Source of all values: a machine-learned model estimating the named method's output, not calculations or measurements. Some random noise has been added.

Within surrogate r²SCAN+rVV10, the relaxed adhesion energy (work per area to split the interface, minimized over which surface keeps the impurity) for the Bi(0001)/tungsten carbide-type TaN(10-10) boundary decorated with an amount of N equivalent to 2/3 ML (remark: this method has passed no lab check, and failed one on pairs that react) comes to 0.6 J m⁻².
If you need the work of separation after relaxation for an overlayer of Ir(111) on YF3(111) with H at an areal density of 8.4 nm^-2 at the buried interface (remark: not checked against measurements), surrogate DFT (r2SCAN) gives 0.1 J m⁻².
Note that the surrogate r²SCAN+rVV10 film-substrate work of separation (including relaxation, with the impurity remaining on the surface where it is more stable) for the TiN(001)/MoB(112) interface after the addition of 9.1 N atoms per square nanometre (remark: this method has passed no lab check, and failed one on pairs that react) is 2.2 J m⁻².
Surrogate hybrid DFT (HSE06) | S on C's site next to interstitial Au in C (Fd-3m) | binding energy of the complex (> 0 is attractive) for neutral pair from neutral constituents | about 1.24 eV
If you need the binding energy (positive if they attract) (between neutral defects) for Ta on Zr's site next to interstitial W in ZrSiO4 (I41/amd), surrogate hybrid DFT (HSE06) gives about 0.6 eV.
Using surrogate DFT (r2SCAN), we find that the segregation energy (dopant energy at the best interface site minus that inside the semiconductor) for one Mo atom in an interstitial position located at the Si(100)/Ti3Sb boundary (remark: an idealized interface) is about -2.0 eV.
The surrogate DFT (r2SCAN) result for the best-site segregation energy of a single C interstitial at the interface of Si(100) with an overlayer of AuSn (remark: an idealized interface) is about -1.2 eV.
According to surrogate hybrid DFT (HSE06), the pair binding energy for neutral pair from neutral constituents (energy cost of separating the pair) for the Cd_Hf–Cd_Hf pair in HfO2 (Pca21) equals -0.1 eV.
Question: For In at a site normally held by W and an added Ti atom on top of the layer side by side in WS2 monolayer, what is the neutral-pair binding energy (positive when the pair is more stable than its separate neutral parts) in surrogate hybrid DFT (HSE06)? Answer: 3.0 eV.
The surrogate hybrid DFT (HSE06) functional places the complex binding energy for neutral defects (positive = bound) for the Sr_N–Va_O pair in sinoite (N2OSi2) at 3.1 eV.
Modelling the sodium interstitial adjacent to the oxygen interstitial in diamond-cubic Ge with surrogate hybrid DFT (HSE06), one finds that the binding energy (positive means attraction) for neutral defects is 1.1 eV.
System: the NbH2 (relaxed from COD 9009022)/Si(110) interface with an extra Zn atom between lattice sites (remark: an idealized interface); functional: surrogate DFT (r2SCAN); segregation energy per dopant atom: -2.34 eV.
For Au on Sr's site next to W on Ti's site in tetragonal SrTiO3 (I4/mcm), the E_b for neutral defects (positive if bound) expected from surrogate hybrid DFT (HSE06) is 1.2 eV.
As for a film of Co(0001) on Al-terminated V2AlC(0001) with 1.2e15 atoms/cm² of B at the interface (remark: this method has passed no lab check, and failed one on pairs that react), the film-substrate work of separation (including relaxation, with the impurity remaining on the surface where it is more stable) with surrogate r²SCAN+rVV10 comes out at 3.06 J m⁻².
